Output of a DFT surrogate for real and hypothetical materials

| compound | symmetry | method | hole polaron mass [m_e] |
|---|---|---|---|
| SrLa2Te4 | Pnma, #62 | ML-r2SCAN+rVV10 and r2SCAN | 1.0 |
| Ca3Al4B4P10 | Pnnm | ML-r2SCAN+rVV10 and r2SCAN | 0.8 |
| Cu2MnSiS4 | Pmn21 | ML-DFT (r2SCAN) | 1.6 |
| CuCd2S3 | Fdd2, #43 | ML-DFT (r2SCAN) | 1.4 |
| CdBeS2 | I-42d | ML-DFT (r2SCAN) | 0.9 |
| Bi2Se2S | R-3m, #166 | ML-r2SCAN+rVV10 and r2SCAN | 0.32 |
| AsSF | P4/nmm, #129 | ML-DFT (r2SCAN) | 0.9 |
| Cu2Al2O3S | C2 | ML-r2SCAN+rVV10 and r2SCAN | 5 |
| BiLaO3 | C2/c | ML-DFT (r2SCAN) | 11 |
| MgGaAlTe4 | I-4, #82 | ML-r2SCAN+rVV10 and r2SCAN | 0.7 |
| ZrSbO4 | P-1 | ML-DFT (r2SCAN) | 7 |
| potassium bismuth sulfide | C2/c, #15 | ML-DFT (r2SCAN) | 1.3 |